Estimated by a model fitted to DFT

Q: What does ML-predicted HSE06 give for the nearest-neighbour configuration of one Fe atom in an interstitial position and a single C atom replacing Ge in diamond-cubic Ge?
A: The binding energy (positive if they attract) (between neutral defects) is 0.11 eV.

Task: estimate the estimated HSE06 result for a nearest-neighbor pair of the Ga vacancy and a Li_Ga substitution in wurtzite GaN (P63mc).
Answer: pair binding energy at total charge -3 -0.49 eV

Q: What does ML-HSE06 give for the 1NN complex of one Be atom in an interstitial position with Se substituting for N in wurtzite AlN?
A: The binding energy in the neutral charge state is 0.61 eV.

Task: estimate the ML-estimated HSE06 result for the Zn_Y-Be_i pair in cubic Y2O3 (Ia-3).
Answer: pair binding energy (Zn_Y(-1) + Be_i(0) → Zn_Y–Be_i(-1)) 1.3 eV

Task: estimate the ML-HSE06 result for the F interstitial in the first coordination shell of the W_Ga substitutional defect in zinc-blende GaSb (F-43m).
Answer: binding energy associated with W_Ga(+1) + F_i(-1) → W_Ga–F_i(0) 0.47 eV

Task: estimate the estimated HSE06 result for the C monovacancy immediately neighbouring substitutional Sc on the C site in 4H-SiC.
Answer: binding energy at E_F = the valence band's top 0.69 eV

Q: What does ML-predicted HSE06 give for Sr occupying one In site with a single O interstitial as its nearest neighbour in bixbyite In2O3?
A: The binding energy for all-neutral constituents is 1.43 eV.

Task: estimate the surrogate HSE06 result for Be substituting for Al paired with interstitial N at nearest-neighbour distance in alpha-Al2O3.
Answer: binding energy associated with Be_Al(+1) + N_i(+2) → Be_Al–N_i(+3) 1.52 eV

Q: What does surrogate HSE06 give for the As-on-O substitution and interstitial Co on neighbouring sites in monoclinic HfO2?
A: The neutral-state association energy is 2.55 eV.

Task: estimate the ML-predicted HSE06 result for antimony at a gallium site paired with an Y_Ga substitution in β-Ga2O3.
Answer: fixed-charge binding energy (q = +2) 0.04 eV

Q: What does estimated HSE06 give for the first-neighbour pair formed by a single Be atom replacing In and substitutional Li on the Zn site in crystalline InGaZnO4, with Ga and Zn ordered in rows?
A: The E_B (neutral) is 0.55 eV.

Task: estimate the ML-estimated HSE06 result for a complex of As replacing a Mg atom and a B atom occupying a Mg site in rock-salt MgO.
Answer: binding energy of the complex formed via As_Mg(-1) + B_Mg(-1) → As_Mg–B_Mg(-2) 2.36 eV